Surrogate-model predictions

Task: estimate the ML-HSE06 result for aluminum at a hafnium site next to a B_Hf substitution in polar orthorhombic HfO2.
Answer: association energy for Al_Hf(-1) + B_Hf(-3) → Al_Hf–B_Hf(-4) 0.11 eV